Neural-network predictions for materials that may not exist (not first-principles results).

With ML-r2SCAN meta-GGA, we obtain for tetragonal RhCrSc<sub>2</sub>La<sub>2</sub>O [P4/mmm] a hydrostatic bulk modulus of 79 GPa. With ML-r2SCAN meta-GGA, we obtain for cubic InRuVTi [F-43m] a hydrostatic bulk modulus of 161 GPa. With ML-r2SCAN meta-GGA, we obtain for rhombohedral CoCuNiSr [R3m] a hydrostatic bulk modulus of 70 GPa. With ML-r2SCAN meta-GGA, we obtain for orthorhombic SrVP [Pnma] a hydrostatic bulk modulus of 46 GPa. Calculations on monoclinic Ca<sub>3</sub>FeAs<sub>2</sub>RhS<sub>3</sub>O<sub>12</sub> [Cc] with ML-r2SCAN+rVV10 yield a hydrostatic bulk modulus of 58 GPa. Calculations on Co4Sn5 [C2/m] with ML-r2SCAN meta-GGA yield a hydrostatic bulk modulus of 97 GPa. With ML-r2SCAN meta-GGA, we obtain for hexagonal Ga<sub>3</sub>Ni<sub>2</sub>Tm [P6/mmm] a hydrostatic bulk modulus of 130 GPa. With ML-r2SCAN meta-GGA, we obtain for orthorhombic MnPbS<sub>3</sub> [Cmc2<sub>1</sub>] a hydrostatic bulk modulus of 37 GPa. With ML-r2SCAN meta-GGA, we obtain for rhombohedral HfTl<sub>2</sub>S<sub>2</sub> [R-3m] a hydrostatic bulk modulus of 41 GPa. With ML-r2SCAN meta-GGA, we obtain for hexagonal GaSrGe [P6<sub>3</sub>/mmc] a hydrostatic bulk modulus of 49 GPa. With ML-r2SCAN meta-GGA, we obtain for orthorhombic CdMg<sub>3</sub>Cl<sub>4</sub>F<sub>4</sub> [Pmc2<sub>1</sub>] a hydrostatic bulk modulus of 46 GPa. Calculations on monoclinic Pd<sub>2</sub>V<sub>3</sub>Ta<sub>9</sub>Ca<sub>6</sub> [C2] with ML-r2SCAN+rVV10 yield a hydrostatic bulk modulus of 73 GPa. Calculations on LiAl [I41/amd] with ML-r2SCAN meta-GGA yield a hydrostatic bulk modulus of 47 GPa. Calculations on trigonal Au<sub>3</sub>TiZrMgHf<sub>2</sub> [P312] with ML-r2SCAN meta-GGA yield a hydrostatic bulk modulus of 126 GPa. With ML-r2SCAN meta-GGA, we obtain for orthorhombic Al<sub>10</sub>Mn<sub>2</sub>Y [Cmcm] a hydrostatic bulk modulus of 87 GPa. With ML-r2SCAN meta-GGA, we obtain for Sr2NiRuZn6 [R-3m] a hydrostatic bulk modulus of 67 GPa.